Estimates, from a fitted model

# ML-estimated Debye temperature θ_D [K]; ML-estimated Young modulus [GPa]
Sr2Cr3(PO)2, 370 145
Ba2Y(CoO2)4, 354 114
HfTa0.4Nb0.6C2, 608 493
Mo5SnB2, 431 317
Lu2Sc, 204 72
CaSe2Si2, 302 70
LuGa5Fe (P4/mmm), 332 141
Co3Ge, 391 182
Si0.85Ta0.15, 570 264
F7Na3Mn2, 414 65
BaIn3Pd, 204 70
NdRe6Si4, 355 284
CaTi2Bi2, 197 74
ZrPt2In, 195 100
Ti2Ag3O6 (R-3), 322 101
Ti2.4Ni2Sn0.6, 358 158